Neither calculated nor measured, every value below is a machine-learned model's estimate of what the named method would find. Some random noise has been added.

Property: binding energy Eb for neutral defects (> 0 is attractive); system: an Ag–Ga defect pair (Ag(Si)–Ga(Ge)) in zincblende SiGe (F-43m, #216, ordered alloy phase); ML-predicted DFT-HSE06 value: 0.4 eV.
In ML-predicted DFT-HSE06, the binding energy of the complex for neutral pair from neutral constituents (positive means attraction) associated with a La substitutional neighboring a La substitutional in Si is about 1.5 eV.
According to ML-predicted DFT-HSE06, the interstitial binding energy (relative to the existing neutral cluster and a distant neutral interstitial, positive if bound) for Pt at an interstitial site attached to a vacant site bordered by three Sb in substitutional positions in diamond-cubic Ge equals 2.4 eV.
Going by ML-predicted DFT-HSE06, the binding energy (positive if they attract) (between neutral defects) for a pair made of an Ag interstitial defect and a Nb interstitial defect (Agᵢ–Nbᵢ) in zinc-blende Si₀.₅Ge₀.₅ (ordered alloy) should be 0.62 eV.
We report the ML-predicted DFT-HSE06 neutral-interstitial binding energy for interstitial Cr trapped by a monovacancy with one Mg substituted in its first shell in diamond-cubic Ge (Fd3̄m) as 2.1 eV.
The ML-predicted DFT-HSE06 complex binding energy for neutral pair from neutral constituents (isolated defects minus complex) for a pair made of a substitutional chromium dopant and a gold interstitial in diamond-cubic germanium is 0.76 eV.
[ML-predicted DFT-HSE06] The interstitial binding energy (relative to the existing neutral cluster and a distant neutral interstitial, positive if bound) for the complex formed when a single Mo interstitial joins the In3V complex in diamond-cubic Ge (Fd-3m) is about 1.89 eV.
ML-predicted DFT-HSE06 puts the binding energy (positive if they attract) (between neutral defects) for a defect pair of a bismuth substitutional on silicon and a palladium substitutional on germanium (Bi_Si–Pd_Ge) in zinc-blende Si₀.₅Ge₀.₅ (an ordered alloy) at 1.70 eV.
For one Co atom in an interstitial position attached to a vacancy with two Se on neighbouring lattice sites in silicon (remark: all defects neutral), the incremental interstitial binding energy expected from ML-predicted DFT-HSE06 is 2.65 eV.
The ML-predicted DFT-HSE06 functional places the interstitial trapping energy for interstitial Al trapped by a complex of one vacancy and four Se on adjoining lattice sites in diamond-cubic Ge (Fd-3m) (remark: all defects neutral) at 1.92 eV.
For a vacancy whose nearest neighbours include one B and one Be in diamond cubic silicon (Fd-3m) (remark: all defects neutral), ML-predicted DFT-HSE06 gives the total cluster binding energy as about 2.4 eV.
We report the ML-predicted DFT-HSE06 sequential binding energy (energy with which the preformed neutral cluster holds one further neutral interstitial) for one Au atom in an interstitial position bound to a vacancy with four Be on neighbouring lattice sites in Si as about 4.39 eV.
This section concerns an interstitial nickel atom adjacent to substitutional lithium on the silicon site in zincblende Si0.5Ge0.5 (ordered alloy), whose binding energy of the complex (positive if bound) for neutral pair from neutral constituents in ML-predicted DFT-HSE06 is about 1.72 eV.
Within the ML-predicted DFT-HSE06 approximation, the total vacancy-dopant binding energy for a monovacancy with two Bi and two Be substituted in its first shell in Si (remark: all defects neutral) takes the value 7.50 eV.
